Estimates, from a fitted model

For each compound: ML-estimated volume per atom V₀ [Å³]; ML-estimated bulk modulus B [GPa]; ML-estimated Debye temperature [K]; ML-estimated highest optical mode frequency [cm⁻¹]; ML-estimated formation enthalpy per atom [eV/atom]
CsS2Y (R-3m) = 28.7 46.0 267 281 -2.17
F₆Ge₂O₃ = 14.49 17.2 256 1020 -1.77
Mg₀.₉₈Be₀.₀₂F₂ = 10.77 102 620 558 -3.89
monoclinic CoH₁₄C₂Cl₂O₆F₁₀ (P2₁/c) = 10.68 18.3 307 3131 -1.44
O₆PPb₂Sc = 13.85 85 319 1058 -2.39
Y2.9Ga0.1Al = 27.7 54 271 227 -0.35
Bi₂Cl₃FeO₇S₂ = 17.56 34.9 239 1055 -1.35
monoclinic Li₂O₂Zn (P2₁) = 9.81 86 576 655 -1.99
In₂Mg = 23.8 42.9 176 166 -0.13
orthorhombic CaCd₂Cl₆H₁₆O₈ (P2₁2₁2) = 12.38 23.4 276 2802 -1.22
Nd3SiBr3 (I4132) = 29.8 42.7 215 268 -1.68
AlCeMg = 25.4 52 285 295 -0.33
BaNa₂O₁₂V₄ = 14.85 39.5 337 989 -2.55
Mo₂O₁₀Sb = 14.41 40.5 345 1015 -1.65
HK₃Mo₂O₁₃Zr = 15.68 29.8 280 1338 -1.97
Sr4NbRh3O12 = 12.55 149 391 745 -2.28
orthorhombic H₄Li₂O₆W (Pbca) = 10.77 25.6 326 2548 -1.70
MnNd₈H₁₃C₃O₃ = 12.42 75 342 1639 -1.18
Cl₂O₆Zn = 14.31 20.9 272 1100 -0.42
orthorhombic NiTa (Pnma) = 14.27 217 293 278 -0.27
GeNaNdS₄ = 23.9 34.6 248 419 -1.42
C₂F₆NiO₆Se₂ = 13.44 21.9 280 1492 -1.42
K₃Ni₂O₆Sb = 14.19 82 389 663 -1.66
KPSn = 29.4 33.2 257 307 -0.46
Ga₂LaTe₆Y = 31.6 38.1 190 225 -1.08
C₆Cl₂O₃SV = 17.63 13.8 230 1943 -0.52
AsCd₂I = 31.8 32.8 148 201 -0.39
Ag₃B₂FeO₆ = 11.71 102 303 1253 -1.52
As₃B₂H₂O₁₃Rb₃ = 14.12 35.7 323 1754 -1.90
PtH5C2VO3 = 10.75 28.0 287 3276 -0.79
NbCl₄.₈₅Br₀.₁₅ = 26.9 11.2 165 433 -1.37
CPH₉N₃ = 9.51 9.3 289 3402 -0.24